Surrogate-model predictions

crystal	functional	remark	work of separation [J/m²]
Im-3m Cs(110) on Fm-3m Cu(110)	ML-estimated r2SCAN+rVV10	-	0.92
tetragonal CdAs2(100) grown on tetragonal Ba4Sb2O(101)	ML-estimated r2SCAN+rVV10	-	1.02
Immm Na2PtO2(011) on P2/c ScNbO4(010)	ML-estimated r2SCAN+rVV10	-	0.96
orthorhombic YGe3(010) grown on hexagonal CdS(10-10)	ML-estimated r2SCAN+rVV10	this method failed a lab check: work of separation	1.29
K(110) on top of polar orthorhombic hafnia-type HfO2(110)	ML-estimated r2SCAN+rVV10	this method failed a lab check: a work of adhesion's change between two substrates	0.7
Im-3m Mo(110) on Im-3 IrSb3(110)	ML-estimated r2SCAN+rVV10	this method failed a lab check: work of separation	2.91
P213 PdGa(110) on F-43m ZnSe(110)	ML-estimated r2SCAN+rVV10	this method failed a lab check: work of separation	0.94
hexagonal MoN(10-10) grown on orthorhombic PdSe2(001)	ML-estimated r2SCAN+rVV10	this method failed a lab check: work of separation	1.54
P63/mmc Ti2GaC(0001) on Pm-3m ZrRh3(100)	ML-estimated r2SCAN+rVV10	-	5.72
cubic CoSi2(111) grown on trigonal HfTe2(0001)	ML-estimated r2SCAN+rVV10	-	0.51
Zn(0001) on top of Nb2O5(100)	ML-estimated r2SCAN+rVV10	this method failed a lab check: a work of adhesion's change between two substrates	0.55
P4/nmm ZrS(001) on Pnma TiSi(110)	ML-estimated r2SCAN+rVV10	-	0.94
Rh(111) on top of Si-terminated CoSi(111)	ML-estimated r2SCAN+rVV10	this method has passed no lab check, and failed one on pairs that react	4.32
tetragonal MoSi2(110) grown on cubic CoAl(110)	ML-estimated r2SCAN+rVV10	-	4.22
Fd-3m HfMo2(111) on R3m NiS(11-20)	ML-estimated r2SCAN+rVV10	-	4.11
tetragonal IrO2(100) grown on tetragonal HgCdTe2(112) [zincblende (110)]	ML-estimated r2SCAN+rVV10	this method failed a lab check: work of separation	1.18